These calculated values have been blurred a little, so none is exact.

The table lists the approximate PBE0 pair binding energy ((Mg(B)–N(B))[+2] formed from Mg(B)[+1] + N(B)[+1], positive if bound) for Mg on B's site next to N on B's site in h-BN (P63/mmc) as 1.58 eV.
In this work, the pair binding energy ((Al(Zr)–Hᵢ)[0] formed from Al(Zr)[-1] + Hᵢ[+1], positive if bound) for Al on the Zr site next to the H interstitial in monoclinic ZrO₂ at the approximate PBE0 level is 0.89 eV.
[approximate PBE0] The pair binding energy ((Ga(Si)–S(O))[-1] formed from Ga(Si)[-1] + S(O)[0], positive if bound) for Ga on Si's site next to S on O's site in α-quartz SiO2 (P3221) is 0.71 eV.
The approximate HSE06 number for the pair binding energy ((In(Ga)–Li(Ga))[-2] formed from In(Ga)[0] + Li(Ga)[-2], positive if bound) of In on the Ga site next to Li on the Ga site in beta-Ga₂O₃ (C2/m, #12) is 0.16 eV.
As for C on the N site next to O on the N site in BN (F-43m, #216), the pair binding energy (p-type limit, EF = Ev, positive if bound) with approximate HSE06 comes out at about -0.51 eV.
The approximate HSE06 prediction for the pair binding energy (EF = Ev + Eg/2, positive if bound) of a substitutional S impurity next to a substitutional Sn impurity in c-Si is 0.75 eV.
Next is F on O's site next to Ga on Sn's site in alpha-SnO (P4/nmm), where approximate HSE06 puts the pair binding energy ((F(O)–Ga(Sn))[+2] formed from F(O)[+1] + Ga(Sn)[+1], positive if bound) at about 0.28 eV.
Density functional theory with approximate HSE06 puts the pair binding energy (p-type limit, EF = Ev, positive if bound) for a B vacancy next to the H interstitial in zinc-blende BAs at 2.1 eV.
Property: pair binding energy ((Ga(As)–Mg(Ga))[+3] formed from Ga(As)[+1] + Mg(Ga)[-1] + 3 h⁺, positive if bound); system: a Ga-on-As antisite next to Mg on the Ga site in zinc-blende GaAs (F-43m, #216); approximate HSE06 value: 0.87 eV.
Using approximate HSE06, we find that the pair binding energy ((P(Si)–Si(Hf))[-5] formed from P(Si)[-3] + Si(Hf)[-2], positive if bound) for P on Si's site next to Si on Hf's site in HfSiO4 (I41/amd) (remark: P_Si–Si_Hf(-5) can rearrange into a lower defect; P_Si–Si_Hf(-5) may not be converged; some electrons of P_Si(-3) may be the host's own) is 1.79 eV.
For Zn on the Ga site next to a Sb vacancy in GaSb-I (remark: v_Sb can rearrange into a lower defect), approximate HSE06 gives the pair binding energy ((Zn(Ga)–V(Sb))[+2] formed from Zn(Ga)[-1] + V(Sb)[+1] + 2 h⁺, positive if bound) as 0.7 eV.
In the case of a Ga-on-Zn antisite next to W on the In site in InGaZnO₄ (P2/m, #10, long-range-ordered alloy), the pair binding energy (n-type limit, EF = Ec, positive if bound) from approximate HSE06 is about -0.59 eV.
With exchange and correlation described by approximate r²SCAN, the pair binding energy ((V(S)–V(W))[-2] formed from V(S)[0] + V(W)[-2], positive if bound) for a sulfur–tungsten divacancy in 2H-WS₂ is 1.69 eV.
